Machine-learning estimates, not calculations

Task: estimate the estimated r2SCAN+rVV10 result for ZrTe$_2$(0001) grown on BaCu$_2$Se$_2$(101) (remark: this method failed a lab check: work of separation).
Answer: work of separation 0.4 J/m²

Q: What does estimated r2SCAN+rVV10 give for PtTe$_2$(0001) grown on Na$_2$Te(110) (remark: this method failed a lab check: work of separation)?
A: The work of separation is 0.3 J/m².